Output of a DFT surrogate for possibly hypothetical materials (not calculations):

Task: estimate the ML-DFT-r2SCAN result for NaPF6 in R-3 (remark: without LO-TO splitting).
Answer: highest-frequency Γ mode without LO–TO splitting 811 cm^-1

Q: What does ML-HSEsol give for Al4SnS4 in #205 (remark: without LO-TO splitting)?
A: The highest-frequency Γ mode without LO–TO splitting is 494 cm^-1.